Q: What does ML-r²SCAN+rVV10 give for hexagonal La3BeSbS7 (No. 173)?
A: The longitudinal sound velocity is 4.27 km s⁻¹.

Q: What does ML-r²SCAN+rVV10 give for cubic La3AlI3 (No. 214)?
A: The longitudinal sound velocity is 3.25 km s⁻¹.

Task: estimate the ML-r²SCAN+rVV10 result for monoclinic Sr2Ge3S8 (No. 12).
Answer: longitudinal sound velocity 4.34 km s⁻¹

Q: What does ML-r2SCAN give for Ca2Ni2Al (C2/c)?
A: The longitudinal sound velocity is 5.22 km s⁻¹.

Q: What does ML-r²SCAN+rVV10 give for triclinic KRb2Tl2AgBr3Cl3 (No. 2)?
A: The longitudinal sound velocity is 2.53 km s⁻¹.

Q: What does ML-r2SCAN give for orthorhombic Y6Co2Sb (No. 71)?
A: The longitudinal sound velocity is 4.19 km s⁻¹.

Q: What does ML-r2SCAN give for MgInPt2 (R3m)?
A: The longitudinal sound velocity is 4.00 km s⁻¹.

Q: What does ML-r2SCAN give for tetragonal Mg3Ni2In (No. 123)?
A: The longitudinal sound velocity is 4.76 km s⁻¹.

Task: estimate the ML-r2SCAN result for orthorhombic LiBi3O4At2 (No. 38).
Answer: longitudinal sound velocity 2.80 km s⁻¹

Task: estimate the ML-r2SCAN result for Zr5B4 (Pnma).
Answer: longitudinal sound velocity 6.77 km s⁻¹

Task: estimate the ML-r2SCAN result for Pd2In3Ga2 (Im-3m).
Answer: longitudinal sound velocity 4.11 km s⁻¹

Task: estimate the ML-r2SCAN result for tetragonal LaCo2CuN (No. 123).
Answer: longitudinal sound velocity 5.26 km s⁻¹